Estimates for ideal, clean interfaces

Crystal	Method	Remark	Work of separation [J/m²]
Fd-3m MgCu2(111) on I4/mmm La2BiO2(101)	surrogate r2SCAN+rVV10	-	1.55
monoclinic InTaO4 (110)/cubic CuCl (110) junction	surrogate r2SCAN+rVV10	-	0.72
body-centered tetragonal In (001)/rhombohedral ScCl3 (0001) junction	surrogate r2SCAN+rVV10	this method failed a lab check: work of separation	0.22
trigonal PtS2 (0001)/cubic ZnFe2O4 (111) junction	surrogate r2SCAN+rVV10	-	0.4
rhombohedral KSmS2 (10-14)/B1 KI (110) junction	surrogate r2SCAN+rVV10	-	0.29
Pnma LaAsTe(001) on P63/mmc MoSe2(0001)	surrogate r2SCAN+rVV10	-	0.36
sulvanite-type Cu3TaTe4 (100)/rocksaline MgMoN2 (10-12) junction	surrogate r2SCAN+rVV10	-	0.82
loellingite FeAs2 (101)/cubic CsCl (100) junction	surrogate r2SCAN+rVV10	-	0.49
hexagonal Hf3Al3C5 (0001)/fcc Pt (100) junction	surrogate r2SCAN+rVV10	-	5.17
I4/mmm WSi2(101) on C2/c Lu2SiO5(20-1)	surrogate r2SCAN+rVV10	this method failed a lab check: work of separation	1.39
cubic Rb2S (110)/perovskite CaSnO3 (001) junction	surrogate r2SCAN+rVV10	-	0.91
P63/mmc NiSb(10-11) on P63/mmc MoS2(0001)	surrogate r2SCAN+rVV10	this method failed a lab check: work of separation	1.01
trigonal ZrSe2 (0001)/rhombohedral MoS2 (0001) junction	surrogate r2SCAN+rVV10	-	0.29
marcasite-type NiSb2 (010)/SiO2 (001) (P4_12_12) junction	surrogate r2SCAN+rVV10	this method failed a lab check: work of separation	0.95
cubic GaN (110)/orthorhombic Ca2SnO4 (010) junction	surrogate r2SCAN+rVV10	-	2.48
tetragonal Co2B (101)/cubic LaPt2 (100) junction	surrogate r2SCAN+rVV10	-	3.18
PbFCl-type BaHBr (001)/cubic CdSe (110) junction	surrogate r2SCAN+rVV10	-	0.23
cubic NiMnSb (110)/L12 Ni3Si (110) junction	surrogate r2SCAN+rVV10	-	3.71
Ta3N5 (110) (pseudobrookite type)–Au (111) interface	surrogate r2SCAN+rVV10	this method failed its lab check	0.97
Pnma SrRuO3(100) on P6/mmm HfB2(0001)	surrogate r2SCAN+rVV10	-	4.22
I4/mmm Ba2ZnN2(101) on P-3m1 CaMg2Bi2(0001)	surrogate r2SCAN+rVV10	-	1.1
Fm-3m HoAs(100) on Pm-3m AuZn(100)	surrogate r2SCAN+rVV10	-	1.68
β′-TaRu (110)/rhombohedral RbLuO2 (10-14) junction	surrogate r2SCAN+rVV10	this method failed a lab check: work of separation	1.52
Pcca BiGaO3(010) on Pnna BiTaO4(010)	surrogate r2SCAN+rVV10	-	1.54